{"formula": "c-BN(001)–Sc interface", "xc": "ML-r²SCAN", "interface energy [J/m²]": 0.18}
{"formula": "In9WS14", "sg": "Im-3m", "case": "neutral missing indium atom (v_In), μ_In at the In-rich limit", "xc": "ML-r2SCAN+rVV10", "formation energy [eV]": 0.48}
{"formula": "Pb27Bi8MoTe36", "sg": "Pmm2", "xc": "ML-r2SCAN+rVV10", "bulk modulus [GPa]": 38.6}
{"formula": "AlPb/amorphous ZrO2 gate stack", "xc": "ML-r²SCAN", "remark": "a learned potential made the glass", "unrelaxed work of separation [J/m²]": 1.21}
{"formula": "Mg3Be2S5(10-2) surface", "sg": "P2_1", "xc": "ML-r²SCAN", "surface energy [J/m2]": 0.55}
{"formula": "Si in Co at 450 K", "xc": "ML-r²SCAN", "free energy of segregation to grain boundaries [eV]": -0.30}
{"formula": "CaMgAg2Sb2(203) surface", "sg": "P2_1/m", "xc": "ML-r2SCAN+rVV10", "surface energy [J/m2]": 0.72}
{"formula": "Pnnm OsP2(101) on Cmc21 Zn2PN3(100), fit 2", "xc": "ML-r2SCAN+rVV10", "remark": "this method failed a lab check", "work of separation [J/m²]": 1.97}